Estimates from a network trained on simulations for materials that may not exist:

| compound | space group | system | method | remark | result |
|---|---|---|---|---|---|
| interface between TaNi3 and InP(110) | - | - | ML-r2SCAN | - | interfacial energy σ 0.79 J/m2 |
| Mn1 Zn4 Zr1 | No. 216 | - | ML-r2SCAN | - | free-carrier plasma frequency 2.93 eV |
| Ba1 Be1 Cl4 | No. 36 | Cl interstitial (Cl_i) | ML-r2SCAN with HSE06 band edges | further charges may be stable | (0/−) acceptor level above the valence band 2.17 eV |
| Cs3 Cu3 Se13 Th3 Zr2 | No. 63 | - | ML-r2SCAN+rVV10 | - | estimated band gap 0.98 eV |